Estimates, from a fitted model

For each compound: ML-estimated formation energy [eV/atom]; ML-estimated compression modulus [GPa]
AgFeH2CO5 | -1.21 66
MgGe6S13 | -0.55 26.1
OsIn2 | 0.01 136
MoCl2O8 | -0.48 15.5
Fe2Ga2C2O9 | -1.76 127
Cs2Sn0.9901S0.0099Cl6 | -1.78 9.7
InCl3 (indium(III) chloride) | -1.40 13.4
V0.1Mo1.9O3 | -1.92 198
EuBi | -1.06 40.5
YZrF7 | -4.18 52
Li5InO4 | -2.05 86
As4O7 | -1.37 21.0
HfCd2 | -0.14 92
ZrCl0.8Br2.07 | -1.75 15.5
In9HgBr2 | -0.27 34.8
Rb3Ga4Te8Ag | -0.70 19.8
Rb3Li3GaC6N11 | -0.38 31.8
YbAl | -0.41 52
KS4Br | -0.57 12.8
Ti3Ni2F16 | -3.16 18.9
GaNi2BSe2O11 | -1.41 82
EuGa2La | -0.65 44.1
tetragonal TaNi8 (I4/mmm) | -0.19 211
Na7Te10 | -0.64 17.3